Machine-learning estimates for materials that may not exist (not first-principles results).

crystal	symmetry	system	functional	constant-volume heat capacity [MJ/(m³ K)]
Ca6P2O3	R-3c, rhombohedral	T/K = 300	ML-r2SCAN+rVV10	1.9
Sr2LiYTeS3	Cmcm, orthorhombic	T/K = 300	ML-r²SCAN	1.5